Estimates for ideal, clean interfaces

Pt(111) [Fm3̄m]/VP(101̄0) [P6₃/mmc] interface | ML-estimated r²SCAN+rVV10 | interfacial work of separation 3.73 J/m^2
P43212 ZnP2(001) on Pnna GeAsSe(001) | ML-estimated r²SCAN+rVV10 | interfacial work of separation 0.35 J/m^2
Nb(100) [Im3̄m]/ZrO₂(111̄) [P2₁/c] interface | ML-estimated r²SCAN+rVV10 (remark: this method failed a lab check: work of separation) | interfacial work of separation 2.34 J/m^2
CuI(110) [F4̄3m]/ZrSiO₄(100) [I4₁/amd] interface | ML-estimated r²SCAN+rVV10 | interfacial work of separation 0.56 J/m^2
Sr₂Si(001) [Pnma]/AlGaN₂(010) [Pmc2₁] [wurtzite (10-10)] interface | ML-estimated r²SCAN+rVV10 | interfacial work of separation 1.46 J/m^2
Ti₂AlC(0001) [P6₃/mmc]/Zr(0001) [P6₃/mmc] interface | ML-estimated r²SCAN+rVV10 | interfacial work of separation 3.89 J/m^2
YRh₂(111) [Fd3̄m]/MgTiO₃(0001) [R3̄] interface | ML-estimated r²SCAN+rVV10 (remark: this method failed a lab check: work of separation) | interfacial work of separation 2.53 J/m^2
AgGaS₂(101) [I4̄2d]/PtAs₂(110) [Pa3̄] interface | ML-estimated r²SCAN+rVV10 | interfacial work of separation 1 J/m^2
P21/m TaSe3(10-2) on Fm-3m Pb(100) | ML-estimated r²SCAN+rVV10 | interfacial work of separation 0.67 J/m^2
Nb₃B₄(001) [Immm]/GdVO₄(110) [I4₁/amd] interface | ML-estimated r²SCAN+rVV10 (remark: this method failed a lab check: work of separation) | interfacial work of separation 2.07 J/m^2
Yb(100) [Fm3̄m]/YPt₂(110) [Fd3̄m] interface | ML-estimated r²SCAN+rVV10 | interfacial work of separation 3.09 J/m^2
Fm-3m Rh(110) on P4mm PbTiO3(210) | ML-estimated r²SCAN+rVV10 (remark: this method failed a lab check: work of separation) | interfacial work of separation 1.94 J/m^2